Calculated results with some random noise added

| Formula | Case | Method | Remark | Eb (EF at the CBM, energy cost of separating the pair) [eV] |
|---|---|---|---|---|
| monoclinic HfO2 | F_i–Al_Hf complex | approximate HSE06 | Al_Hf–F_i can rearrange into a lower defect; F_i can rearrange into a lower defect | 0.39 |